Machine-learning estimates, not calculations

{"compound": "Al3Sc(111) on TiB(101) (FeB structure)", "method": "ML-predicted r2SCAN+rVV10", "remark": "this method has passed no lab check, and failed one on pairs that react", "work of separation [J/m²]": 3.29}
{"compound": "Fd-3m YIr2(111) on I4/mmm TiAl3(001)", "method": "ML-predicted r2SCAN+rVV10", "work of separation [J/m²]": 3.82}
{"compound": "P6/mmm LaZn5(10-10) on I4/mmm Ba2SnO4(001)", "method": "ML-predicted r2SCAN+rVV10", "remark": "this method failed a lab check: work of separation", "work of separation [J/m²]": 1.16}
{"compound": "Fm-3m CaSe(100) on F-43m TiPtGe(100)", "method": "ML-predicted r2SCAN+rVV10", "work of separation [J/m²]": 1.5}
{"compound": "P-6m2 NbN(10-10) on I4/mmm Ca4Sb2O(001)", "method": "ML-predicted r2SCAN+rVV10", "remark": "this method failed a lab check: work of separation", "work of separation [J/m²]": 0.97}
{"compound": "YPt3 (110) grown on TaRu (110)", "method": "ML-predicted r2SCAN+rVV10", "work of separation [J/m²]": 5.02}
{"compound": "Fd-3m LuRh2(100) on I-42d CaGeN2(110)", "method": "ML-predicted r2SCAN+rVV10", "remark": "this method failed a lab check: work of separation", "work of separation [J/m²]": 2.78}
{"compound": "CaSO4 (001) grown on cubic HfO2 (111)", "method": "ML-predicted r2SCAN+rVV10", "work of separation [J/m²]": 0.79}